Surrogate-model predictions

Within estimated hybrid DFT (HSE06), Mn migration by the interstitial mechanism in In2O3 (space group Ia-3) (bixbyite, charge 0) is found to have a migration barrier of 0.67 eV.
Within ML-estimated hybrid DFT (HSE06), a substitutional W impurity at the Ge site next to interstitial H in rutile germania (remark: shallow levels aren't counted) is found to have a transition level above valence band (+3/+2) of 2.27 eV.
Sc on B's site next to interstitial Cr in BN (space group F-43m) was studied in estimated hybrid DFT (HSE06), where its binding energy (positive if they attract) (Sc_B(0) + Cr_i(+1) → Sc_B–Cr_i(+1)) equals 0.6 eV.
A substitutional Zn dopant next to interstitial Cl in silicon (Si) was studied in ML-predicted hybrid DFT (HSE06), where its binding energy (positive if they attract) (Zn_Si(-1) + Cl_i(+1) → Zn_Si–Cl_i(0)) equals 1.36 eV.